Compound; Functional; Remark; Predicted Tauc gap energy E_T [eV]
a-Zn-Si-Zr-O-N (cation ratio Zn:Si:Zr = 76:14:10, N/(N+O) = 0.44); ML-r²SCAN with HSE06's shift; "a learned potential made the glass; this method failed a lab check"; 2.57
a-SiBNaBiOx (Si:B:Na:Bi = 50:23:16:11); ML-r²SCAN with HSE06's shift; "a learned potential made the glass; this method failed a lab check"; 5.11
amorphous Ti46Hf30Al20Sc4 oxide; ML-r²SCAN with HSE06's shift; "a learned potential made the glass; this method failed a lab check"; 4.23
amorphous Ti57Zr43 oxide; ML-r²SCAN with HSE06's shift; "a learned potential made the glass; this method failed a lab check"; 4.17
amorphous Si18In24S51Se7; ML-r²SCAN with HSE06's shift; "a learned potential made the glass; this method failed a lab check"; 1.87
a-SiAlZrOx (Si:Al:Zr = 45:36:19); ML-r²SCAN with HSE06's shift; "a learned potential made the glass; this method failed a lab check"; 5.71
amorphous Ge46Se29S25; ML-r²SCAN with HSE06's shift; "a learned potential made the glass; this method failed a lab check"; 1.10
a-Sn–Ge–Sb–Te (7 at.% Sn, 58 at.% Ge, 6 at.% Sb and 29 at.% Te); ML-r²SCAN with HSE06's shift; "a learned potential made the glass; this method failed a lab check"; 0.27
a-HfMgOx (Hf:Mg = 82:18); ML-r²SCAN with HSE06's shift; "a learned potential made the glass; this method failed a lab check"; 5.54
a-Ge–Te–Se (39 at.% Ge, 36 at.% Te and 25 at.% Se); ML-r²SCAN with HSE06's shift; "a learned potential made the glass; this method failed a lab check"; 0.66
a-YBaOx (Y:Ba = 75:25); ML-r²SCAN with HSE06's shift; "a learned potential made the glass; this method failed a lab check"; 4.77
amorphous W24Se34S42; ML-r²SCAN with HSE06's shift; "a learned potential made the glass; this method failed a lab check"; 1.88